ML-r2SCAN+rVV10 with HSE06 band edges gives the Ni(100)/1L-MoTe$_{2}$ contact (remark: this method failed a lab check) an n-type Schottky barrier of 0.7 eV.